Q: What does ML-DFT-r2SCAN give for the Al2O3/Zn3Nb interface (remark: a learned potential made the glass; this method failed a lab check)?
A: The effective work function is 3.89 eV.

Q: What does ML-DFT-r2SCAN give for In3Cu on amorphous ZrO2 with 4.5 O/nm² between them (remark: a learned potential made the glass; this method failed a lab check)?
A: The effective work function is 4.67 eV.